Surrogate-model predictions

[ML-estimated r2SCAN+rVV10] B1 neodymium antimonide (100) grown on tetragonal yttrium disilicide (001): ideal work of separation (W_sep) = 1.2 J/m2
[ML-estimated r2SCAN+rVV10] CrSi2-type tantalum digermanide (10-10) grown on cubic ZrRu(110): ideal work of separation (W_sep) = 3.5 J/m2
[ML-estimated r2SCAN+rVV10] Cmc21 MoP2(010) on R-3m Bi(01-12): ideal work of separation (W_sep) = 0.7 J/m2
[ML-estimated r2SCAN+rVV10] chalcopyrite silver gallium telluride (101) grown on tetragonal InGaSb2(100) [zincblende (110)]: ideal work of separation (W_sep) = 0.5 J/m2
[ML-estimated r2SCAN+rVV10] orthorhombic copper germanide (100) grown on D0a Cu3Al(100): ideal work of separation (W_sep) = 3.1 J/m2
[ML-estimated r2SCAN+rVV10] Pm-3n W(110) on Pnma P2O5(100) (remark: this method failed a lab check: work of separation): ideal work of separation (W_sep) = 2.2 J/m2
[ML-estimated r2SCAN+rVV10] C2/m Ga2O3(100) on Pm-3m SrZrO3(110): ideal work of separation (W_sep) = 1.2 J/m2
[ML-estimated r2SCAN+rVV10] H-phase Ti2AlN(10-10) grown on hexagonal lanthanum bromide (11-20) (remark: this method failed a lab check: work of separation): ideal work of separation (W_sep) = 0.5 J/m2